Surrogate-model predictions

## wurtzite AlN [P63mc], O on N's site next to interstitial O
ML-predicted HSE results
binding energy for (O(N)-Oᵢ) (q = -1) from O(N) (q = +1) + Oᵢ (q = -2) (positive if bound): 2.62 eV

## β-Si₃N₄, niobium–iodine defect pair (Nb(Si)–I(N))
surrogate HSE results
binding energy for (I(N)-Nb(Si)) (q = -1) from I(N) (q = 0) + Nb(Si) (q = -1) (positive if bound): 1.75 eV

## YF3 [Pnma], Zr migration by the interstitial mechanism, orthorhombic, charge +2
surrogate r²SCAN results
migration barrier: 1.7 eV

## sinoite (Si₂N₂O), lanthanum–carbon defect pair (La(Si)–C(O))
ML-predicted HSE results
remark: shallow levels aren't counted
double donor level (2+/+) above Ev: 0.91 eV

## β-Ga2O3 [C2/m], Hf on Ga's site next to Mo on Ga's site
ML-estimated HSE results
binding energy for neutral defects (positive if bound): 0.07 eV

## InP (indium phosphide), chlorine–tin defect pair (Clᵢ–Sn(In))
surrogate HSE results
binding energy for (Sn(In)-Clᵢ) (q = 0) from Sn(In) (q = +1) + Clᵢ (q = -1) (positive if bound): 0.48 eV

## hafnon (HfSiO₄), copper–scandium defect pair (Cuᵢ–Sc(Hf))
surrogate HSE results
binding energy for neutral defects (positive if bound): 6.48 eV

## hexagonal BN, strontium–silicon defect pair (Sr(B)–Si(B))
surrogate HSE results
remark: shallow levels aren't counted
double donor level (2+/+) above Ev: 0.62 eV

## 2H-WSe₂ [No. 194], zirconium–aluminum defect pair (Zr(W)–Al(W))
estimated HSE results
remark: shallow levels aren't counted
transition level (3−/4−) below Ec: 0.01 eV

## GaP (gallium phosphide), lithium–silver defect pair (Liᵢ–Ag(Ga))
estimated HSE results
remark: shallow levels aren't counted
acceptor level (0/−) above Ev: 0.42 eV

## cubic SiC [No. 216], vacancy-assisted diffusion of substitutional titanium on carbon sites, 3C, 2+ charge state
surrogate r²SCAN results
migration barrier: 5.78 eV

## hexagonal BeO (beryllium oxide) [No. 186], diffusion of interstitial rhenium, wurtzite, 3+ charge state
surrogate HSE results
migration barrier: 2.2 eV

## C [Fd-3m], vanadium (V, which isn't a vacancy) on C's site next to a vacancy of C
ML-HSE results
remark: shallow levels aren't counted
double acceptor level (−/2−) above Ev: 4.19 eV

## monoclinic InGaZnO₄ (indium gallium zinc oxide) [No. 10], zirconium–zinc defect pair (Zr(In)–Zn(Ga)), ordered mixed crystal
ML-predicted HSE results
binding energy for EF = Ev + Eg/2 (positive if bound): 0.39 eV

## wurtzite GaN [P63mc], S on N's site next to interstitial Cl
ML-estimated HSE results
remark: shallow levels aren't counted
donor level (+/0) above Ev: 1.96 eV

## hexagonal La₂O₃ [No. 164], copper–arsenic defect pair (Cuᵢ–As(O))
ML-predicted HSE results
remark: shallow levels aren't counted
donor level (+/0) above Ev: 2.47 eV

## bixbyite Y₂O₃, hydrogen–copper defect pair (Hᵢ–Cu(Y))
ML-predicted HSE results
remark: shallow levels aren't counted
donor level (+/0) below Ec: 4.47 eV

## MgO (magnesium oxide), chlorine–gallium defect pair (Clᵢ–Ga(Mg))
estimated HSE results
binding energy for n-type limit, EF = Ec (positive if bound): 0.36 eV

## ZnO (zinc oxide), diffusion of interstitial boron, 1+ charge state
ML-predicted r²SCAN results
migration barrier: 1.08 eV

## monoclinic ZrO₂, nitrogen–silicon defect pair (Nᵢ–Si(Zr))
ML-predicted HSE results
binding energy for neutral defects (positive if bound): 1.18 eV

## 2H-WS2 [P63/mmc], Ga on S's site next to interstitial Cl
ML-HSE results
remark: shallow levels aren't counted
donor level (+/0) above Ev: 0.22 eV

## alpha-Al₂O₃ [No. 167], manganese–hafnium defect pair (Mnᵢ–Hf(Al))
estimated HSE results
remark: shallow levels aren't counted
double acceptor level (−/2−) above Ev: 7.75 eV

## Ge, defect pair of an interstitial vanadium atom and bismuth on a lattice site
surrogate HSE results
remark: shallow levels aren't counted
double donor level (2+/+) above Ev: 0.35 eV

## HfO2 [Pca21], Be on Hf's site next to La on Hf's site
ML-predicted HSE results
binding energy for (Be(Hf)-La(Hf)) (q = -3) from Be(Hf) (q = -2) + La(Hf) (q = -1) (positive if bound): 0.25 eV

## rutile SnO₂ [No. 136], zirconium–carbon defect pair (Zr(Sn)–C(O))
surrogate HSE results
binding energy for (C(O)-Zr(Sn)) (q = +4) from C(O) (q = +4) + Zr(Sn) (q = 0) (positive if bound): 0.33 eV

## rutile GeO₂, lithium–carbon defect pair (Liᵢ–Cᵢ)
ML-HSE results
remark: shallow levels aren't counted
donor level (+/0) above Ev: 3.66 eV

## GaSb (gallium antimonide), vacancy–oxygen defect pair (V(Ga)–O(Sb))
ML-predicted HSE results
binding energy for (O(Sb)-V(Ga)) (q = 0) from O(Sb) (q = +1) + V(Ga) (q = -1) (positive if bound): 1.16 eV

## Si, diffusion of interstitial boron, 3+ charge state
ML-predicted r²SCAN results
migration barrier: 0.48 eV

## rhombohedral LiTaO₃ (lithium tantalum oxide) [No. 161], diffusion of interstitial platinum, rhombohedral, 2+ charge state
ML-estimated r²SCAN results
migration barrier: 2.07 eV

## cubic TiC (titanium carbide) [No. 225], vacancy-assisted diffusion of substitutional oxygen on titanium sites, rock-salt
ML-r²SCAN results
migration barrier: 5.58 eV

## ZnSe (zinc selenide), diffusion of interstitial tungsten, 1+ charge state
ML-r²SCAN results
migration barrier: 0.98 eV

## rhombohedral LaAlO3 [R-3c], Be on Al's site next to Ca on Al's site
ML-HSE results
remark: shallow levels aren't counted
donor level (+/0) above Ev: 0.6 eV